Estimated by a model fitted to DFT

a P63/mmc VP (10-10)/F-43m NiMnSb (100) stack was studied in surrogate r2SCAN+rVV10, where its work of separation per unit area equals 2.68 J/m².
a P6/mmm NbB2 (10-11)/P-3m1 CaMg2N2 (0001) stack was studied in surrogate r2SCAN+rVV10 (remark: this method failed a lab check: work of separation), where its work of separation per unit area equals 1.38 J/m².